* Co3 Fe3 Ni1 Pd1 Pt4 [Cmmm]: ML-r2SCAN modulus of elasticity in shear 91 GPa
* H24C25N2O6 [P-1]: ML-r2SCAN+rVV10 modulus of elasticity in shear 5.6 GPa
* K1 O2 Sb1 [P-6m2]: ML-r2SCAN modulus of elasticity in shear 17.4 GPa
* Co2 Rh3 Ti5 [Pnma]: ML-r2SCAN modulus of elasticity in shear 68 GPa